Estimated by a model fitted to DFT

estimated r2SCAN run on Al2O3 (C2/m), Ba migration by the interstitial mechanism, θ-phase, charge +2 finished: migration barrier = 1.29 eV
ML-HSE06 run on hafnon, HfSiO4, single In atom replacing Si paired with the Al_Si substitutional defect at nearest-neighbour distance (remark: shallow levels aren't counted) finished: transition level above valence band (+1/0) = 0.36 eV
ML-predicted HSE06 run on c-Si, Pt on Si's site next to interstitial Be finished: binding energy of the complex formed via Pt_Si(-1) + Be_i(0) → Pt_Si–Be_i(-1) = 1.17 eV
surrogate HSE06 run on HfZrO4 (Pc), substitutional B on the Zr sublattice paired with Ca replacing a Hf atom, an ordered alloy finished: binding energy with pair and constituents neutral = 1.48 eV
ML-estimated HSE06 run on α-quartz SiO2, C in place of one O atom next to Li in place of one Si atom (remark: shallow levels aren't counted) finished: energy of the -1/-3 transition above the valence band top = 6.3 eV
estimated HSE06 run on 3C-SiC, Ga occupying one C site directly beside Cr occupying one C site finished: defect-pair binding energy for Cr_C(+2) + Ga_C(+1) → Cr_C–Ga_C(+3) = 0.09 eV
surrogate HSE06 run on wurtzite GaN, Na on Ga's site next to interstitial F finished: binding energy (positive if they attract) (Na_Ga(-2) + F_i(-1) → Na_Ga–F_i(-3)) = -0.28 eV
ML-predicted HSE06 run on β-Ga2O3, F_i-F_i pair finished: energy lowering upon pairing, F_i(-1) + F_i(0) → F_i–F_i(-1) = 0.49 eV